Estimated by a model fitted to DFT

[estimated r2SCAN+rVV10] BaO(100) [Fm-3m]/CaMg2Sb2(0001) [P-3m1] interface: work of separation per unit area = 1.1 J/m²
[estimated r2SCAN+rVV10] Fd-3m PrMg2(110) on I-42d AgAlTe2(110) (remark: this method failed a lab check: work of separation): work of separation per unit area = 1.7 J/m²
[estimated r2SCAN+rVV10] Hf5Ge3(0001) [P63/mcm]/Ni2Ge(100) [Pnma] interface: work of separation per unit area = 3.8 J/m²
[estimated r2SCAN+rVV10] I-42m Cu2HgSiTe4(001) on Pnma LaAsTe(101): work of separation per unit area = 0.5 J/m²
[estimated r2SCAN+rVV10] MgB2(10-11) [P6/mmm]/Sb(0001) [R-3m] interface: work of separation per unit area = 0.8 J/m²
[estimated r2SCAN+rVV10] Pt3Ge2(001) [Pnma]/NdSF(001) [P4/nmm] interface (remark: this method failed a lab check: work of separation): work of separation per unit area = 0.8 J/m²
[estimated r2SCAN+rVV10] Au(100) [Fm-3m]/ZrSiSe(001) [P4/nmm] interface: work of separation per unit area = 0.8 J/m²
[estimated r2SCAN+rVV10] RuTe2(100) [Pa-3]/AgScO2(01-12) [R-3m] interface: work of separation per unit area = 0.6 J/m²